a-Al0.4Hf0.38Si0.22O1.35N0.3 was studied in ML-r2SCAN with HSE06's shift (remark: a learned potential made the glass; this method failed a lab check), where its predicted band gap energy by the Tauc method equals 4.6 eV.
Within ML-r2SCAN with HSE06's shift, a-SrO-CaO (26 mol% CaO, balance SrO) (remark: a learned potential made the glass; this method failed a lab check) is found to have a predicted band gap energy by the Tauc method of 3.7 eV.
Within ML-r2SCAN with HSE06's shift, a-As34Te34In19Se13 (remark: a learned potential made the glass; this method failed a lab check) is found to have a predicted band gap energy by the Tauc method of 0.9 eV.
Within ML-r2SCAN with HSE06's shift, a-Se67Te24Sb9 (remark: a learned potential made the glass; this method failed a lab check) is found to have a predicted band gap energy by the Tauc method of 0.9 eV.
a-Ta2O5-TiO2-GeO2 (molar ratio 40.8:32.4:26.8) was studied in ML-r2SCAN with HSE06's shift (remark: a learned potential made the glass; this method failed a lab check), where its predicted band gap energy by the Tauc method equals 4.5 eV.
amorphous Y61Ni33Al6 oxide was studied in ML-r2SCAN with HSE06's shift (remark: a learned potential made the glass; this method failed a lab check), where its predicted band gap energy by the Tauc method equals 4.3 eV.
a-Se70In13P9Te8 was studied in ML-r2SCAN with HSE06's shift (remark: a learned potential made the glass; this method failed a lab check), where its predicted band gap energy by the Tauc method equals 1.3 eV.
a-Se54Ta19S18Nb9 was studied in ML-r2SCAN with HSE06's shift (remark: a learned potential made the glass; this method failed a lab check), where its predicted band gap energy by the Tauc method equals 1.8 eV.
amorphous Sb29Ge14Te44S13 was studied in ML-r2SCAN with HSE06's shift (remark: a learned potential made the glass; this method failed a lab check), where its predicted band gap energy by the Tauc method equals 0.7 eV.
Within ML-r2SCAN with HSE06's shift, a-SiO2-La2O3-Sc2O3 (molar ratio 71:16.8:12.3) (remark: a learned potential made the glass; this method failed a lab check) is found to have a predicted band gap energy by the Tauc method of 6.3 eV.
Within ML-r2SCAN with HSE06's shift, a-Bi2O3-ZrO2-Ta2O5 (molar ratio 50:36.1:13.9) (remark: a learned potential made the glass; this method failed a lab check) is found to have a predicted band gap energy by the Tauc method of 3.6 eV.
Within ML-r2SCAN with HSE06's shift, amorphous Ga43Nb31Si26 oxide (remark: a learned potential made the glass; this method failed a lab check) is found to have a predicted band gap energy by the Tauc method of 4.6 eV.
Within ML-r2SCAN with HSE06's shift, a-Ge64Te24Si12 (remark: a learned potential made the glass; this method failed a lab check) is found to have a predicted band gap energy by the Tauc method of 0.5 eV.
Within ML-r2SCAN with HSE06's shift, a-Te48Se48As4 (remark: a learned potential made the glass; this method failed a lab check) is found to have a predicted band gap energy by the Tauc method of 0.7 eV.
a-Te45As27Ge14Sb14 was studied in ML-r2SCAN with HSE06's shift (remark: a learned potential made the glass; this method failed a lab check), where its predicted band gap energy by the Tauc method equals 0.6 eV.
a-SnO2-GeO2-In2O3-ZnO (molar ratio 58.9:28.4:5.3:7.4) was studied in ML-r2SCAN with HSE06's shift (remark: a learned potential made the glass; this method failed a lab check), where its predicted band gap energy by the Tauc method equals 2.5 eV.
a-Ag37Se32As31 was studied in ML-r2SCAN with HSE06's shift (remark: a learned potential made the glass; this method failed a lab check), where its predicted band gap energy by the Tauc method equals 0.7 eV.
Within ML-r2SCAN with HSE06's shift, a-HfO2-SiO2-ZrO2 (27 mol% SiO2 and 26 mol% ZrO2, balance HfO2) (remark: a learned potential made the glass; this method failed a lab check) is found to have a predicted band gap energy by the Tauc method of 5.5 eV.
a-Si0.82Mg0.18O1.58N0.16 was studied in ML-r2SCAN with HSE06's shift (remark: a learned potential made the glass; this method failed a lab check), where its predicted band gap energy by the Tauc method equals 6.2 eV.
Within ML-r2SCAN with HSE06's shift, a-Si0.81Mg0.19O0.78N0.69 (remark: a learned potential made the glass; this method failed a lab check) is found to have a predicted band gap energy by the Tauc method of 5.2 eV.
Within ML-r2SCAN with HSE06's shift, a-Al2O3-SiO2-La2O3-HfO2 (molar ratio 31.9:36.2:13:18.8) (remark: a learned potential made the glass; this method failed a lab check) is found to have a predicted band gap energy by the Tauc method of 6.3 eV.
a-B2O3-SiO2-P2O5 (molar ratio 35:60.1:4.9) was studied in ML-r2SCAN with HSE06's shift (remark: a learned potential made the glass; this method failed a lab check), where its predicted band gap energy by the Tauc method equals 8.1 eV.
a-Ge31Te27Se25Zr17 was studied in ML-r2SCAN with HSE06's shift (remark: a learned potential made the glass; this method failed a lab check), where its predicted band gap energy by the Tauc method equals 1.0 eV.
amorphous Si72Ni17Ge11 oxide was studied in ML-r2SCAN with HSE06's shift (remark: a learned potential made the glass; this method failed a lab check), where its predicted band gap energy by the Tauc method equals 5.6 eV.
Within ML-r2SCAN with HSE06's shift, a-Se76Ge15S9 (remark: a learned potential made the glass; this method failed a lab check) is found to have a predicted band gap energy by the Tauc method of 1.7 eV.
a-SrO-La2O3-TiO2 (molar ratio 79.1:9.9:11) was studied in ML-r2SCAN with HSE06's shift (remark: a learned potential made the glass; this method failed a lab check), where its predicted band gap energy by the Tauc method equals 4.2 eV.
a-La2O3-Ta2O5-BaO (molar ratio 45.5:33:21.4) was studied in ML-r2SCAN with HSE06's shift (remark: a learned potential made the glass; this method failed a lab check), where its predicted band gap energy by the Tauc method equals 5.2 eV.
a-Se39Si26Sb22S13 was studied in ML-r2SCAN with HSE06's shift (remark: a learned potential made the glass; this method failed a lab check), where its predicted band gap energy by the Tauc method equals 1.4 eV.
a-ZnO-WO3-SiO2 (molar ratio 44:30:26) was studied in ML-r2SCAN with HSE06's shift (remark: a learned potential made the glass; this method failed a lab check), where its predicted band gap energy by the Tauc method equals 4.4 eV.
Within ML-r2SCAN with HSE06's shift, a-B0.76Y0.17Al0.07O0.6N0.6 (remark: a learned potential made the glass; this method failed a lab check) is found to have a predicted band gap energy by the Tauc method of 4.6 eV.
Within ML-r2SCAN with HSE06's shift, a-La0.77Lu0.23O0.59N0.61 (remark: a learned potential made the glass; this method failed a lab check) is found to have a predicted band gap energy by the Tauc method of 2.7 eV.
a-SiO2-TiO2-CaO-Al2O3 (molar ratio 66:20.6:10.3:3.1) was studied in ML-r2SCAN with HSE06's shift (remark: a learned potential made the glass; this method failed a lab check), where its predicted band gap energy by the Tauc method equals 4.7 eV.